Estimates, from a fitted model

For each compound: ML-estimated H_V [GPa]; ML-estimated thermal conductivity [W/(m K)]
Nb0.4Hf0.6C | 28.4 28.6
Fe2O (#62) | 5.9 10.0
Ca2NbP3 | 5.1 3.34
NdFeB4 (#55) | 20.3 12.9
EuVCdO5 | 6.1 2.98
ZrCrAu8 | 2.41 18.8
SrEu2In3Pd3 | 3.05 25.5
TiZrWC3 | 27.5 18.1